crystal & functional & remark & electron barrier from the first layer into the second [eV] \\
\hline
junction between ZnTe0.75S0.25 and Al0.9375In0.0625Sb (substrate: In0.875Al0.125As(001)) & ML-HSE06 with spin–orbit coupling & this method failed a lab check & 0.2 \\
junction between Ga0.5625In0.4375As and Ga0.875In0.125Sb (substrate: In0.625Al0.375As(001)) & ML-HSE06 with spin–orbit coupling & this method failed a lab check & 0.8 \\
junction between Ga0.5625In0.4375Sb and Al0.1875In0.8125Sb (substrate: In0.5Al0.5Sb(110)) & ML-HSE06 with spin–orbit coupling & this method failed a lab check & 0.3 \\
junction between Sn0.09375Ge0.90625 and Si0.0625Ge0.84375Sn0.09375 (substrate: Ge(001)) & ML-HSE06 with spin–orbit coupling & this method failed a lab check & 0.1 \\
junction between AlSb0.375As0.625 and In0.125Al0.75Ga0.125As0.1875Sb0.8125 (substrate: Ge(110)) & ML-HSE06 with spin–orbit coupling & this method failed a lab check & 0.0 \\
junction between Ge and Ga0.5Al0.5As (substrate: GaAs(001)) & ML-HSE06 with spin–orbit coupling & this method failed a lab check & 0.3 \\
junction between In0.625Ga0.375As0.625P0.375 and InP0.625As0.375 (substrate: In0.75Al0.25As(001)) & ML-HSE06 with spin–orbit coupling & this method failed a lab check & 0.1 \\
Al0.25Ga0.75P/AlAs0.875Sb0.125 on GaP(001) & ML-HSE06 with spin–orbit coupling & this method failed a lab check & -0.5 \\
junction between In0.125Ga0.875As0.6875P0.3125 and Cd0.0625Mg0.9375S0.8125Se0.1875 (substrate: Zn0.6875Cd0.3125Se(001)) & ML-HSE06 with spin–orbit coupling & this method failed a lab check & 0.6 \\
Al0.3125Ga0.6875N/In0.0625Al0.5Ga0.4375N on Al0.1875Ga0.8125N(0001) & ML-HSE06 with spin–orbit coupling & this method failed a lab check & 0.0 \\
junction between AlSb0.9375As0.0625 and Al0.625Ga0.375As0.6875Sb0.3125 (substrate: InAs0.75P0.25(110)) & ML-HSE06 with spin–orbit coupling & this method failed a lab check & -0.4 \\
Zn0.5625Cd0.4375Se/Al0.75Ga0.25As0.4375Sb0.5625 on GaAs0.5P0.5(110) & ML-HSE06 with spin–orbit coupling & this method failed a lab check & 0.2 \\
junction between In0.8125Ga0.1875As0.625Sb0.375 and Zn0.9375Hg0.0625Te (substrate: InP(110)) & ML-HSE06 with spin–orbit coupling & this method failed a lab check & 1.1 \\
GaAs0.6875Sb0.3125/AlAs0.6875Sb0.3125 on InP(001) & ML-HSE06 with spin–orbit coupling & this method failed a lab check & 0.4 \\
junction between Al0.0625Ga0.9375As0.875P0.125 and ZnTe0.1875S0.8125 (substrate: MgS0.6875Se0.3125(001)) & ML-HSE06 with spin–orbit coupling & this method failed a lab check & 0.1 \\
junction between In0.75Al0.125Ga0.125As and In0.4375Al0.5625As0.5P0.5 (substrate: In0.375Al0.625As(001)) & ML-HSE06 with spin–orbit coupling & this method failed a lab check & 0.7 \\